# Surrogate-model predictions for possibly hypothetical materials (not calculations)

ML-r2SCAN+rVV10 with HSE06 band edges predicts that N on Te's site in Zn3BeTe4 (I-42m) (remark: further charges may be stable) has an acceptor level (-1/0) above E_v of 0.1 eV.

ML-r2SCAN+rVV10 gives P63/mmc CuScO2(11-20) on F-43m GaAs(110) (remark: this method failed a lab check) a work of separation of 0.8 J m⁻².